Estimated by a model fitted to DFT

2H-tungsten disulfide (space group P63/mmc, No. 194), La_{W}–Ni_{i} pair by ML-estimated hybrid DFT (HSE06) -> E_bind for neutral defects (isolated defects minus complex) 1.13 eV
HfO2 (hafnia) (space group Pca21, No. 29), V_{Hf}–Na_{i} pair by surrogate hybrid DFT (HSE06) -> E_bind for Fermi energy at the conduction band edge (isolated defects minus complex) 2.01 eV
zincite (zinc oxide), F_{i}–Zn_{i} pair by surrogate hybrid DFT (HSE06) -> E_bind for Fermi energy at the conduction band edge (isolated defects minus complex) 1.45 eV
CuAu-I ordered InGaAs2 (space group P-4m2), Mg on Ga's site next to Mg on In's site, an ordered alloy by ML-estimated hybrid DFT (HSE06) -> E_bind for Fermi energy at mid-gap (isolated defects minus complex) -0.3 eV
diamond cubic silicon (space group Fd-3m, No. 227), Pd_{Si}–Si_{i} pair by ML-estimated hybrid DFT (HSE06) -> E_bind for (Pd_{Si}–Si_{i}) (q = -1) formed from Pd_{Si} (q = -1) + Si_{i} (q = 0) (isolated defects minus complex) 2.36 eV
4H-silicon carbide (space group P63mc, No. 186), Cr_{C}–Ti_{Si} pair by ML-hybrid DFT (HSE06) -> E_bind for Fermi energy at mid-gap (isolated defects minus complex) 0.71 eV
hexagonal lanthana, C_{La}–C_{La} pair by ML-hybrid DFT (HSE06) -> E_bind for (C_{La}–C_{La}) (q = +3) formed from C_{La} (q = +1) + C_{La} (q = +2) (isolated defects minus complex) 1.28 eV
HfZrO4 (HZO) (space group Pc, No. 7), K_{Hf}–Zn_{Hf} pair, modeled as an ordered alloy by surrogate hybrid DFT (HSE06) -> E_bind for (K_{Hf}–Zn_{Hf}) (q = -5) formed from K_{Hf} (q = -3) + Zn_{Hf} (q = -2) (isolated defects minus complex) -0.43 eV
CaF2 (space group Fm-3m), Nb on Ca's site next to interstitial Cu by ML-predicted hybrid DFT (HSE06) -> E_bind for (Nb_{Ca}–Cu_{i}) (q = -1) formed from Nb_{Ca} (q = 0) + Cu_{i} (q = -1) (isolated defects minus complex) 1.28 eV
corundum (aluminum oxide), Fe_{Al}–S_{O} pair by ML-hybrid DFT (HSE06) -> E_bind for Fermi energy at mid-gap (isolated defects minus complex) 0.61 eV
wurtzite gallium nitride, Sr_{Ga}–Zr_{Ga} pair by estimated hybrid DFT (HSE06) -> E_bind for (Sr_{Ga}–Zr_{Ga}) (q = 0) formed from Sr_{Ga} (q = -1) + Zr_{Ga} (q = +1) (isolated defects minus complex) 0.54 eV
zincblende boron arsenide, Hf_{B}–Si_{As} pair by ML-hybrid DFT (HSE06) -> E_bind for Fermi energy at mid-gap (isolated defects minus complex) 0.59 eV
Cu2O (copper(I) oxide) (space group Pn-3m, No. 224), Mo_{Cu}–Be_{i} pair by surrogate hybrid DFT (HSE06) -> E_bind for (Mo_{Cu}–Be_{i}) (q = 0) formed from Mo_{Cu} (q = 0) + Be_{i} (q = 0) (isolated defects minus complex) 0.3 eV
diamond-cubic Ge (space group Fd-3m), B on Ge's site next to Zn on Ge's site by ML-estimated hybrid DFT (HSE06) -> E_bind for (B_{Ge}–Zn_{Ge}) (q = -3) formed from B_{Ge} (q = -1) + Zn_{Ge} (q = -2) (isolated defects minus complex) -0.6 eV
beta-gallium(III) oxide, Ag_{Ga}–P_{O} pair by ML-estimated hybrid DFT (HSE06) -> E_bind for (Ag_{Ga}–P_{O}) (q = +1) formed from Ag_{Ga} (q = -2) + P_{O} (q = +3) (isolated defects minus complex) 3.3 eV
rhombohedral LAO (space group R-3c, No. 167), As_{La}–C_{La} pair by ML-estimated hybrid DFT (HSE06) -> E_bind for Fermi energy at mid-gap (isolated defects minus complex) 1.44 eV
2H-WSe2 (space group P63/mmc), Be on W's site next to La on W's site by ML-hybrid DFT (HSE06) -> E_bind for (Be_{W}–La_{W}) (q = -1) formed from Be_{W} (q = -1) + La_{W} (q = 0) (isolated defects minus complex) 1.73 eV
B1 magnesium oxide, Ba_{Mg}–Na_{Mg} pair by ML-hybrid DFT (HSE06) -> E_bind for (Ba_{Mg}–Na_{Mg}) (q = -1) formed from Ba_{Mg} (q = 0) + Na_{Mg} (q = -1) (isolated defects minus complex) 0.09 eV
zincblende indium phosphide, Nb_{In}–Re_{In} pair by surrogate hybrid DFT (HSE06) -> E_bind for Fermi energy at the valence band edge (isolated defects minus complex) -1.08 eV
ZnTe (zinc telluride) (space group F-43m, No. 216), complex formed by Sr substituting for Zn and the vanadium interstitial by ML-predicted hybrid DFT (HSE06) -> E_bind for (Sr_{Zn}–vanadium_{i}) (q = +2) formed from Sr_{Zn} (q = 0) + vanadium_{i} (q = +2) (isolated defects minus complex) 0.19 eV
zinc-blende ZnS (space group F-43m), I on S's site next to interstitial F by surrogate hybrid DFT (HSE06) -> E_bind for (I_{S}–F_{i}) (q = 0) formed from I_{S} (q = +1) + F_{i} (q = -1) (isolated defects minus complex) 0.75 eV
2H-molybdenum disulphide (space group P63/mmc, No. 194), Nb_{Mo}–Si_{Mo} pair by ML-estimated hybrid DFT (HSE06) -> E_bind for Fermi energy at mid-gap (isolated defects minus complex) -0.38 eV
quartz (silica) (space group P3221, No. 154), B_{Si}–Zn_{Si} pair by ML-predicted hybrid DFT (HSE06) -> E_bind for (B_{Si}–Zn_{Si}) (q = -3) formed from B_{Si} (q = -1) + Zn_{Si} (q = -2) (isolated defects minus complex) -1.76 eV
InGaZnO4 (IGZO) (space group P2/m, No. 10), Mn_{Zn}–V_{Zn} pair, modeled as an ordered alloy by ML-hybrid DFT (HSE06) -> E_bind for (Mn_{Zn}–V_{Zn}) (q = -2) formed from Mn_{Zn} (q = 0) + V_{Zn} (q = -2) (isolated defects minus complex) 0.09 eV